About these data: all values are estimated by a machine-learned model of the named method and are neither calculated nor measured. Some random noise has been added.

Entry for an interstitial vanadium atom complexed with an interstitial Ta atom in Si-I: ML-HSE06 binding energy of the complex (neutral defects, positive means attraction) = 0.96 eV.
With ML-HSE06, the binding energy of the complex (neutral defects, positive if bound) for Ba on Ge's site next to Ta on Si's site in zinc-blende SiGe (F-43m, an ordered alloy) is 3.3 eV.
With ML-HSE06, the E_b (neutral pair from neutral constituents, > 0 is attractive) for a F interstitial complexed with a Li interstitial (F_i–Li_i) in zinc-blende SiGe (atomically ordered alloy) is 0.98 eV.
Applied to a defect pair of hydrogen replacing germanium and magnesium replacing germanium in zinc-blende Si₀.₅Ge₀.₅ (#216, an ordered alloy), ML-HSE06 gives the binding energy of the complex for neutral defects (positive if bound) as about 1.6 eV.
ML-HSE06 total cluster binding energy for the Be3V cluster in diamond-cubic Ge (Fd-3m) (remark: all defects neutral): about 1.9 eV.
